Machine-learning estimates (not first-principles results):

Compound & Space group & Functional & Work function Φ [eV] \\
\hline
Ti₈IrAl₂ (012) & Immm, No. 71 & ML-r²SCAN & 3.77 \\
ScCuBe (010) & Pmc2₁, No. 26 & ML-r²SCAN & 3.33 \\
Mg₃Zr₆Ru₃Au (211) & I4/mcm, No. 140 & ML-r²SCAN & 3.57 \\
Cr₃S₄ (201̄) & C2/m, No. 12 & ML-r²SCAN & 4.87 \\
Lu₃₅Zr₅Fe₁₆Sb₈ (111) & P2₁/m, No. 11 & ML-r²SCAN & 3.25 \\
Mn₂Ga₂Sn₄Os₈Rh (201) & P1̄, No. 2 & ML-r²SCAN & 4.70 \\
Bi₂CrO₂ (101̄0) & P3̄m1, No. 164 & ML-r²SCAN & 3.90 \\
Li₂Y₂GaTe₅ (100) & P2₁, No. 4 & ML-r²SCAN & 4.52 \\